ZrVSi on β-Ga2O3(010); ML-r2SCAN with HSE06 band edges (remark: this method failed a lab check); Schottky barrier height for electrons: 0.17 eV